Compound  Symmetry  Functional  Debye temperature θ_D [K]
Ge5H6C5BrCl  Pc  ML-r²SCAN+rVV10  260
La₂Ag₄Zn₃  Fmm2  ML-r2SCAN meta-GGA  192
Sc₂RhIrZn  Imm2  ML-r2SCAN meta-GGA  293
LaAlF₆  Fm-3m  ML-r2SCAN meta-GGA  395
Sc₅Co₄Al  P4/mmm  ML-r2SCAN meta-GGA  466
ThZnNi₉AgPt₇  P6₃/mmc  ML-r2SCAN meta-GGA  309
YSc₃Ni₂  Pmc2₁  ML-r2SCAN meta-GGA  273
ZrNbAlO  P6₃mc  ML-r2SCAN meta-GGA  504